Output of a DFT surrogate for possibly hypothetical materials (not first-principles results).

CaLaNiO6Sn in P1, #1
functional: ML-r²SCAN+U and HSE06
maximum longitudinal piezoelectric coefficient d33*: 3.6 pC/N

Ag3F7Hf in Cm, #8, oxygen replacing fluorine (O_F)
functional: ML-r²SCAN with HSE06 band edges
remark: further charges may be stable
Ec − ε(0/1+): 2.67 eV

La2Rh3Zr2 in I2_13, #199
functional: ML-r2SCAN
root-mean-square Fermi velocity: 2.77 ×10⁵ m/s

Sc6In4S10O45 in P63/mmc
functional: ML-r²SCAN shifted to the HSE06 gap+SOC
n(0): 1.63

AgCr2F12 in P-1
functional: ML-r²SCAN+U+rVV10 shifted to the HSE06 gap
ideal solar cell efficiency for a 0.5 μm thick absorber with direct absorption only: 16.3 %

Au3Cs6Ni20 in P4/nmm, #129
functional: ML-r2SCAN
LSPR quality factor −ε′/ε″ (λ = 633 nm): 0.29

Ba2CuMo3Ni2O18Ra4 in I4/mmm, #139, (101)-oriented surface
functional: ML-r2SCAN
position of filled surface states above the valence band edge: 0.153 eV

Sr3Ir2O7 in I4/mmm
functional: ML-r2SCAN
daylight transmittance of a 10 nm film: 83.9 %

Ge2La2P in C2/m, #12
functional: ML-r2SCAN
compressional wave velocity: 4.33 km/s

Ag2HgSiTe4 in I-4, #82
functional: ML-HSEsol
magnetic moment per atom: 0.000 μB per atom

Cu2Y in Imma, #74
functional: ML-r2SCAN
reflectance at 450 nm: 48.3 %

Cl3LiV in C2/m, #12
functional: ML-r²SCAN+U shifted to the HSE06 gap
n(0): 1.76

O5PSb in C2/c, #15
functional: ML-r2SCAN
atomization energy per atom: 4.82 eV per atom

K2OsCl4F2 in C2/m
functional: ML-r²SCAN+rVV10 shifted to the HSE06 gap
refractive index n (λ = 589 nm): 1.84

Bi3NbO7 in P-1, #2
functional: ML-r2SCAN
electronic polarizability: 24.7 Å³ per formula unit

S2Cu7Al12 in P-3
functional: ML-r2SCAN
resistivity × MFP along the best axis: 13.3 ×10⁻¹⁶ Ω m²

AlNiZn2 in I4/mmm, #139
functional: ML-r2SCAN
Young's modulus: 133 GPa

AlSbSeZn in R3m, #160, antimony-on-selenium antisite defect (Sb_Se)
functional: ML-r²SCAN, against HSE06's band edges
deepest defect level measured from the nearest band edge: 0.188 eV

Ba2HgMoO6 in P2_1/c, #14
functional: ML-r²SCANh
magnetization: 0.004 T

Sc10Sb2Te2Se23 in P-1
functional: ML-r²SCAN+rVV10
predicted fundamental gap including spin–orbit effects: 0.71 eV

Al2Au5Zn in Immm, #71
functional: ML-r2SCAN
ħω_p (max): 7.50 eV

Cl15GdLi31PS8 in C2/m, #12
functional: ML-r2SCAN
magnetic moment per atom: 0.124 μB per atom

Ag6BF10K5O2 in P-1, #2
functional: ML-r2SCAN
electron effective mass along c: 0.75 m_0

Ca3Cu3O12Te2 in Ia-3d, #230, copper monovacancy (V_Cu), optimal growth conditions for forming the defect
functional: ML-r²SCAN with HSE06 band edges
remark: further charges may be stable
defect formation energy of the -1 charge state for EF at the valence band edge: 4.79 eV

CuPd3Rh4 in P-62m, #189
functional: ML-r2SCAN
ε″ (interband, 3 eV): 12.9

AtBa2BrF2 in P4mm, #99
functional: ML-r²SCAN+rVV10
electron effective mass along c: 0.81 m_0

Pd4Rh5Zn in P4/mmm, #123
functional: ML-r2SCAN
daylight transmittance of a 10 nm film: 17.2 %

BaHfF6 in C2/m
functional: ML-r²SCAN+U+rVV10 shifted to the HSE06 gap
birefringence at a wavelength of 589 nm: 0.027

BrCl11O6Pd12 in C2, #5
functional: ML-r2SCAN
atomization energy per atom: 3.35 eV per atom

MoNNa3O3 in Pmn2_1, #31
functional: ML-r2SCAN
volumetric mass density: 3.02 g/cc

Si0.76Zr0.24O0.938N0.708 glass
functional: ML-r²SCAN+rVV10
remark: a learned potential made the glass
avg. CN of cations: 4.41

La2ZnPd3P4 in P-4m2
functional: ML-r2SCAN
reflectance at 450 nm: 45.9 %